Crystal, Space group, Theory, Result
Co6C13O12S2, "Cc, no. 9", ML-r2SCAN and r2SCAN+rVV10, high-frequency dielectric constant 3.31
Na7LuSi3O11, "P63/m, no. 176", ML-r2SCAN and HSE06, high-frequency dielectric constant 2.45
iron orthoniobate (FeNbO4), "P2/c, no. 13", ML-HSE, high-frequency dielectric constant 5.62
Tl2LiBr3, Pnma, ML-r2SCAN and r2SCAN+rVV10, high-frequency dielectric constant 4.32
CsNa(SH)2, "I4/m, no. 87", ML-r2SCAN and r2SCAN+rVV10, high-frequency dielectric constant 3.01
HgAs2, Pc, ML-r2SCAN and r2SCAN+rVV10, high-frequency dielectric constant 14.9
Na4SBr2, "I4/mmm, no. 139", ML-r²SCAN, electronic part of the relative permittivity at the r²SCAN level 2.87
Ag2BeSnSe4, "I-4, no. 82", ML-r²SCAN, electronic part of the relative permittivity at the r²SCAN level 8.2
Ni2SbAs3O12, Pbcn, "ML-HSE06, on the structure from r2SCAN", high-frequency dielectric constant 3.38
RbBiO2, "C2/c, no. 15", ML-HSE, high-frequency dielectric constant 3.59
Cu2CoSnS4, Pmn21, ML-r²SCAN, electronic part of the relative permittivity at the r²SCAN level 10.5
lithium metaborate (LiBO2), "Cc, no. 9", ML-r²SCAN, high-frequency dielectric constant 2.74